# Approximate values from a learned model (not simulated directly)

At the ML-r2SCAN level, CdSiSbP (I2₁2₁2₁) shows a mean electron mass of 0.206 m_e.

According to ML-r2SCAN, Rb₂LiCuSeS (P2₁) has a mean electron mass of 0.38 m_e.

At the ML-r2SCAN level, CsH2NbO4 (P21/c) shows a mean electron mass of 4.0 m_e.

At the ML-r²SCAN+U level, K₈Hf₃In₆Co₂O₂₂ (P4mm) shows a mean electron mass of 2.9 m_e.

At the ML-r²SCAN+rVV10 level, ordered Zn₂Ga₂Te₂.₅S₂.₅ (Cm) shows a mean electron mass of 0.217 m_e.

According to ML-r²SCAN+rVV10, Ge₁₀H₂₀Te₂O₂ (P1̄) has a mean electron mass of 0.81 m_e.

At the ML-r²SCAN+rVV10 level, CaEuI₄ (P2/m) shows a mean electron mass of 0.70 m_e.

According to ML-r²SCAN+rVV10, CaYAuTe₂S (Cmcm) has a mean electron mass of 0.57 m_e.

At the ML-r2SCAN level, NaSr₃BiO₆ (Cmm2) shows a mean electron mass of 0.54 m_e.

At the ML-r²SCAN+rVV10 level, MgIn₂Po₄ (I4̄2m) shows a mean electron mass of 0.060 m_e.

According to ML-r2SCAN, BiRuIrTeSe₂ (Pc) has a mean electron mass of 0.65 m_e.

At the ML-r2SCAN level, Cs2TiO3 (Pnma) shows a mean electron mass of 1.65 m_e.

According to ML-r2SCAN, Tm₂OSe₂ (P2₁/c) has a mean electron mass of 2.40 m_e.

According to ML-r²SCAN+rVV10, without spin-orbit coupling, over all directions, LaCSe₂Cl₂F₃ (Fdd2) has a mean electron mass of 1.92 m_e.

According to ML-r²SCAN+rVV10, ordered Ba₂NI₀.₅Br₀.₅ (I4̄c2) has a mean electron mass of 0.61 m_e.

At the ML-r2SCAN level, Ba₂PUS₆ (C2/m) shows a mean electron mass of 1.32 m_e.